Estimated by a model fitted to DFT

theta-Al2O3 (space group C2/m), N on O's site next to Zr on Al's site / ML-estimated hybrid DFT (HSE06) / binding energy (positive if they attract) (Fermi level at the valence band's top) -1.61 eV
alpha-quartz SiO2 (space group P3221), P on O's site next to Zr on Si's site / surrogate hybrid DFT (HSE06) / binding energy (positive if they attract) (between neutral defects) 0.33 eV
polar orthorhombic hafnium dioxide (space group Pca21), defect pair of a Sn-on-Hf substitution and an Al-on-Hf substitution (Sn(Hf)–Al(Hf)) / ML-predicted hybrid DFT (HSE06) / binding energy (positive if they attract) (Al_Hf(-1) + Sn_Hf(-2) → Al_Hf–Sn_Hf(-3)) 0.18 eV
4H-SiC (space group P63mc), F on C's site next to S on C's site / ML-estimated hybrid DFT (HSE06) / binding energy (positive if they attract) (between neutral defects) 1.71 eV
elemental silicon, defect pair of vanadium in an interstitial position and a vacancy / ML-predicted hybrid DFT (HSE06) / binding energy (positive if they attract) (between neutral defects) 3.05 eV
monoclinic ZrO2 (space group P21/c), Al on Zr's site next to Be on Zr's site / surrogate hybrid DFT (HSE06) / binding energy (positive if they attract) (Al_Zr(+1) + Be_Zr(+1) → Al_Zr–Be_Zr(+2)) 1.29 eV
beta-gallia (space group C2/m), defect pair of a Ta-on-Ga substitution and a C-on-O substitution (Ta(Ga)–C(O)) / ML-estimated hybrid DFT (HSE06) / binding energy (positive if they attract) (C_O(-1) + Ta_Ga(+1) → C_O–Ta_Ga(0)) 1.79 eV
gallium mononitride, defect pair of C in an interstitial position and a vacant N site (C(i)–Va(N)) / surrogate hybrid DFT (HSE06) / binding energy (positive if they attract) (Fermi level at the valence band's top) -0.27 eV
germanium, defect pair of O in an interstitial position and Cu in an interstitial position (O(i)–Cu(i)) / surrogate hybrid DFT (HSE06) / binding energy (positive if they attract) (between neutral defects) 0.25 eV
zinc monoselenide, defect pair of a vacant Se site and an Al-on-Zn substitution (Va(Se)–Al(Zn)) / surrogate hybrid DFT (HSE06) / binding energy (positive if they attract) (Al_Zn(+1) + v_Se(0) → Al_Zn–v_Se(+1)) 0.03 eV
aluminium nitride, defect pair of a vacant N site and a Cl-on-N substitution (Va(N)–Cl(N)) / ML-hybrid DFT (HSE06) / binding energy (positive if they attract) (Cl_N(+1) + v_N(-1) → Cl_N–v_N(0)) 2.32 eV